# Values estimated by a neural network for possibly hypothetical materials (not calculations)

[ML-r2SCAN with HSE06 band edges] Li3V2CrP2O11 (P21), Li on V's site (remark: further charges may be stable): transition level above valence band (+1/0) = 0.71 eV
[ML-r2SCAN with HSE06 band edges] calcium orthogermanate (Fddd), O self-interstitial (remark: further charges may be stable): transition level above valence band (+1/0) = 1.09 eV
[ML-r2SCAN with HSE06 band edges] intermetallic Sr4Zn4Sn19 (I-43m), Sn self-interstitial (remark: further charges may be stable): transition level above valence band (+1/0) = 0.51 eV
[ML-HSE] CaGe2O5 (P-1), substitutional La on the Ca site (remark: further charges may be stable): transition level above valence band (+1/0) = 4.63 eV